Values estimated by a neural network for known or invented materials (not calculations)

Sr[Al(OH)4]2 (P-1, no. 2); ML-r2SCAN and r2SCAN+rVV10; static εr: 6.53
NbO(AsO4) (Cc, no. 9); ML-r2SCAN; static εr: 14.4